Formula  Method  Remark  Interface separation energy [J/m²]
Fm-3m Ca(111) on F-43m ZnSe(110)  ML-r²SCAN+rVV10  this method failed a lab check  1.67